Machine-learning estimates, not calculations

Calculations on NiSi2(110) with a Ca(001) overlayer with estimated r2SCAN+rVV10 (remark: this method has passed no lab check, and failed one on pairs that react) yield a work of separation of 2.19 J/m². With estimated r2SCAN+rVV10, we obtain for La(001) on Sr-ended SrZrO3(101) (orthorhombic perovskite structure) (remark: this method failed a lab check: a work of adhesion's change between two substrates) a work of separation of 1.04 J/m². With estimated r2SCAN+rVV10, we obtain for a film of Ta2AlC(0001) [P63/mmc] on Ti6O(10-10) [P-31c] a work of separation of 4.43 J/m². Calculations on a film of ScAl3(110) [Pm-3m] on CuAu3(100) [Pm-3m] with estimated r2SCAN+rVV10 yield a work of separation of 3.15 J/m². Calculations on a film of SrHg(110) [Pm-3m] on C(110) [Fd-3m] with estimated r2SCAN+rVV10 (remark: this method failed a lab check: work of separation) yield a work of separation of 1.94 J/m². Calculations on a film of NdZn(110) [Pm-3m] on AlAs(110) [F-43m] with estimated r2SCAN+rVV10 (remark: this method failed a lab check: work of separation) yield a work of separation of 1.63 J/m². Calculations on a film of LaNi2(111) [Fd-3m] on SrMg2As2(0001) [P-3m1] with estimated r2SCAN+rVV10 (remark: this method failed a lab check: work of separation) yield a work of separation of 1.23 J/m². Calculations on P-3m1 La2O2Se(0001) on I41/a SrMoO4(101) with estimated r2SCAN+rVV10 yield a work of separation of 0.78 J/m². Calculations on a film of SrRuO3(010) [Pnma] on Co2MnGa(110) [Fm-3m] with estimated r2SCAN+rVV10 yield a work of separation of 3.5 J/m². With estimated r2SCAN+rVV10, we obtain for a film of Nb3Pt(110) [Pm-3n] on Ta(110) [Im-3m] a work of separation of 4.69 J/m². Calculations on a film of YPt3(111) [Pm-3m] on TaNi3(100) [Pmmn] with estimated r2SCAN+rVV10 yield a work of separation of 4.15 J/m². Calculations on Pm-3m VIr3(110) on Pnnm CaBr2(110) with estimated r2SCAN+rVV10 (remark: this method failed a lab check: work of separation) yield a work of separation of 0.69 J/m².